Nb12PtIn3 [Pmmm] / ML-r2SCAN / colour CIELAB (L*) 83
YNb2Co2 [I4/mmm] / ML-r2SCAN / colour CIELAB (L*) 77
Ba2GaMg [P-1] / ML-r2SCAN / colour CIELAB (L*) 77
Zr6InCu4Ni3 [Imm2] / ML-r2SCAN / colour CIELAB (L*) 78
AgGa2Ir2 [Fddd] / ML-r2SCAN / colour CIELAB (L*) 75
In4Nb3Ti2 [C2/m] / ML-r2SCAN / colour CIELAB (L*) 78
Pd5Sc2Sn [I4/mmm] / ML-r2SCAN / colour CIELAB (L*) 76
IrZn2Si [Immm] / ML-r2SCAN / colour CIELAB (L*) 72
CaCuNiSc [R3m] / ML-r2SCAN / colour CIELAB (L*) 78
SrZn2MgGe [Imm2] / ML-r2SCAN / colour CIELAB (L*) 77
AsRhY [Pnma] / ML-r2SCAN / colour CIELAB (L*) 72
W3Pt3Ni2 [Immm] / ML-r2SCAN / colour CIELAB (L*) 82
Ga6In3Pd16TlZn2 [Pm] / ML-r2SCAN / colour CIELAB (L*) 80
CuGeLi2 [R-3m] / ML-r2SCAN / colour CIELAB (L*) 70
B2Mo2Sc [P4/mbm] / ML-r2SCAN / colour CIELAB (L*) 78
Ag20Er3Si6 [Fm-3m] / ML-r2SCAN / colour CIELAB (L*) 81